Estimates, from a fitted model

For each compound: ML-estimated band gap [eV]; ML-estimated bulk modulus [GPa]
AgCuSF: 1.36 59
NaGe2P3: 1.76 42.2
CdRh₂S₄: 1.31 115
CsCd4Ga5O12: 2.91 113
Ag₂Hg₃(GeS₄)₂: 2.03 41.9
LiAl₀.₉In₀.₁Se₂: 3.78 41.3
Tl₂As₂SeS₃: 1.83 19.2
SrCuSeCl: 2.69 50
InGaSn₄SeS₆: 1.53 33.3
BaTiN2: 1.64 104
La₀.₁HfNd₁.₉S₅: 1.62 85
Cs₂RbSbCl₆: 3.23 14.4
BaAgB₅O₉ [No. 14]: 3.45 53
In₀.₉Ga₀.₁As: 0.48 60
InAs0.85Sb0.15: 0.25 58
HNb₃(TeO₆)₂: 3.38 74